Neither calculated nor measured, every value below is a machine-learned model's estimate of what the named method would find. Some random noise has been added.

Going by surrogate HSE06, the trapping energy (energy released when the neutral cluster binds one more neutral interstitial) for the defect in silicon made by adding an interstitial Al atom to a cluster of three P substituted next to a vacancy should be about 5.5 eV.
The surrogate r2SCAN+rVV10 prediction for the relaxed work of separation (cost per unit area of detaching the film, with the impurity on the more favourable face) of Cd(0001) bonded to polar orthorhombic hafnia-type HfO2(110) with 13.7 atoms/nm² of Al in between (remark: this method failed a lab check: a work of adhesion's change between two substrates) is 1.7 J/m².
The short answer is that the surrogate HSE06 neutral-pair binding energy for Te occupying one S site as a nearest neighbour of the Ag_i defect in WS2 (P63/mmc) is -0.25 eV.
For the Zr-on-Ge substitution as a nearest neighbour of a single Re atom replacing Si in SiGe (F-43m), the neutral binding energy (referenced to the two isolated neutral defects, positive if pairing is favoured) at the surrogate HSE06 level of theory is 2.1 eV.
The pair dissociation energy (energy needed to split the neutral pair into isolated neutral defects) that surrogate HSE06 assigns to one P atom in place of a host O atom and Pd at an interstitial site in adjacent positions in the anatase TiO2 lattice is about 3.0 eV.
Using surrogate r2SCAN, we find that the solute segregation energy (energy with the dopant at its preferred interface site less that with it in the semiconductor) for one Cr atom in an interstitial position at the interface of In on Ge(110) (remark: an idealized interface) is -2.1 eV.
Our surrogate HSE06 estimate of the neutral binding energy (referenced to the two isolated neutral defects, positive if pairing is favoured) for silicon containing Sc at an interstitial site and substitutional Zr as nearest neighbours is 1.31 eV.
In surrogate r2SCAN, the best-site segregation energy associated with the H interstitial at the junction of Al (fcc) and Si(110) (remark: an idealized interface) is about -0.8 eV.
The value we adopt for the surrogate r2SCAN+rVV10 relaxed work of separation of a film of W(110) on rock salt-type ZrN(001) with F at a coverage of 1/3 ML at the interface (remark: this method has passed no lab check, and failed one on pairs that react) is 1.0 J/m².
The surrogate r2SCAN+rVV10 functional places the work of separation (relaxed separated slabs minus the joined interface, per unit area, with the impurity on its preferred side) for Pd(111) deposited over 2.1 C atoms per square nanometre on X2 oxyorthosilicate-type Y2SiO5(001) (remark: this method failed a lab check: a work of adhesion's change between two substrates) at 1.2 J/m2.
